Machine-learning estimates, not calculations

[ML-r2SCAN+rVV10] film of Pm-3m HfRu(100) on F-43m ThNiSn(100) (remark: this method failed a lab check: work of separation): work of separation = 3.29 J m-2